# A fitted model's guesses for real and hypothetical materials (not first-principles results)

With ML-DFT-r2SCAN, we obtain for Na5Os3O12 (P31m) a degree of transport spin polarisation of -5 %.